Surrogate-model predictions for possibly hypothetical materials (not calculations)

Ca3MgTe4 in P4/mmm, (113) surface
functional: ML-r²SCAN+rVV10
surface energy: 0.47 J/m^2

Cd4HgBe3S8 in P1, (010) surface
functional: ML-r²SCAN+rVV10
surface energy: 0.57 J/m^2

MgHg2PbO4 in P1, (111) surface
functional: ML-r²SCAN
surface energy: 0.40 J/m^2

HfVSi (0 0 1) in Pnma, no. 62
functional: ML-r²SCAN
surface energy: 2.61 J/m^2

LaB2S (01-15) in R-3m, no. 166
functional: ML-r²SCAN
surface energy: 0.80 J/m^2

SrHgCd2Se4 (1 1 4) in I-42m, no. 121
functional: ML-r²SCAN+rVV10
surface energy: 0.47 J/m^2

NaEu2TaO6 (1 1 0) in Pa-3, no. 205
functional: ML-r²SCAN
surface energy: 1.11 J/m^2

Ti3SnN in Cmcm, (010) surface
functional: ML-r²SCAN
surface energy: 1.75 J/m^2